# Approximate values from a learned model for known or invented materials

Q: What does ML-r2SCAN give for the IrMg/ZrO<sub>2</sub> interface (remark: a learned potential made the glass; this method failed a lab check)?
A: The effective work function is 3.65 eV.

Task: estimate the ML-r2SCAN+rVV10 with HSE06 band edges result for Rh(111) on CaTiO3(100) (orthorhombic perovskite structure).
Answer: electron barrier 0.44 eV

Task: estimate the ML-r2SCAN result for Zr6Ir5Cu (Immm).
Answer: formation energy -0.79 eV per atom

Q: What does ML-r2SCAN+rVV10 give for Cu<sub>3</sub>Au (111)/WSi<sub>2</sub> (110) (molybdenum disilicide type) (remark: this method failed a lab check)?
A: The work of separation is 3.08 J/m².